Machine-learning estimates, not calculations

Formula	Space group	Case	Functional	Remark	Result
4H-SiC	P63mc, no. 186	fluorine–chromium complex (F_i–Cr_i)	estimated HSE06	shallow levels aren't counted	(+/3+) transition level above the valence band 0.17 eV
monoclinic ZrO2	P21/c	As on Zr's site next to a vacancy of O	estimated HSE06	shallow levels aren't counted	(+/3+) transition level above the valence band 2.58 eV
Si	-	chromium–nitrogen complex (Cr_i–N_Si)	ML-HSE06	shallow levels aren't counted	(0/+) donor level above the valence band 0.23 eV
InP	-	pair made of interstitial vanadium and interstitial lithium	surrogate HSE06	shallow levels aren't counted	(3+/4+) transition level above the valence band 0.04 eV